Surrogate-model predictions

zinc-blende ZnSe in F-43m, In hopping between interstitial positions, q=+3 by ML-estimated HSE06 => migration barrier 1.3 eV
rhombohedral LaAlO3 in R-3c, Fe hopping between interstitial positions, q=+1 by ML-estimated HSE06 => migration barrier 1.7 eV
bixbyite Sc2O3 in Ia-3, vanadium hopping between interstitial positions, q=+2 by ML-predicted r2SCAN => migration barrier 2.21 eV
θ-Al2O3 in C2/m, Co hopping between interstitial positions, q=+1 by ML-estimated r2SCAN => migration barrier 0.28 eV